Surrogate-model predictions for possibly hypothetical materials (not simulated directly)

formula & functional & result \\
\hline
In0.0625Ga0.9375N/GaN on AlN(0001) & ML-HSE06+SOC & predicted band gap of In0.0625Ga0.9375N 2.95 eV \\
InxGa1−xAs (x = 0.5)/AlxGa1−xAs (x = 0.1875) heterojunction, pseudomorphic on InP(001) & ML-HSE06+SOC & predicted band gap of In0.5Ga0.5As 0.65 eV \\
Si1−xGex (x = 0.875)/Al0.875Ga0.125As0.9375P0.0625 heterojunction, pseudomorphic on GaAs(110) & ML-HSE06+SOC & predicted band gap of Si0.125Ge0.875 0.78 eV \\
In0.5625Al0.1875Ga0.25As/Zn0.1875Cd0.6875Mg0.125S0.8125Se0.1875 heterojunction, pseudomorphic on InP(001) & ML-HSE06+SOC & predicted band gap of In0.5625Al0.1875Ga0.25As 0.90 eV \\
InAs/Al0.625Ga0.375As0.375Sb0.625 on InAs(001) & ML-HSE06+SOC & predicted band gap of InAs 0.290 eV \\
In0.125Al0.875As0.375Sb0.625/InxGa1−xSb (x = 0.4375) heterojunction, pseudomorphic on GaSb(001) & ML-HSE06+SOC & predicted band gap of In0.125Al0.875As0.375Sb0.625 1.39 eV \\
InAs/In0.3125Al0.6875As0.125P0.875 on GaAs(001) & ML-HSE06+SOC & predicted band gap of InAs 0.342 eV \\
In0.3125Al0.6875As0.9375Sb0.0625/AlAs1−xSbx (x = 0.125) heterojunction, pseudomorphic on InP(001) & ML-HSE06+SOC & predicted band gap of In0.3125Al0.6875As0.9375Sb0.0625 1.58 eV \\
Si0.1875Ge0.6875Sn0.125/Si1−xGex (x = 0.9375) heterojunction, pseudomorphic on Si(110) & ML-HSE06+SOC & predicted band gap of Si0.1875Ge0.6875Sn0.125 0.209 eV \\
HgxCd1−xTe (x = 0.375)/CdTe heterojunction, pseudomorphic on CdTe(001) & ML-HSE06+SOC & predicted band gap of Hg0.375Cd0.625Te 0.57 eV \\
AlxGa1−xAs (x = 0.75)/Al0.375Ga0.625P0.6875Sb0.3125 heterojunction, pseudomorphic on GaAs0.375P0.625(110) & ML-HSE06+SOC & predicted band gap of Al0.75Ga0.25As 1.53 eV \\
Al0.125Ga0.875As0.5P0.5/InxGa1−xP (x = 0.625) heterojunction, pseudomorphic on AlAs(110) & ML-HSE06+SOC & predicted band gap of Al0.125Ga0.875As0.5P0.5 1.73 eV \\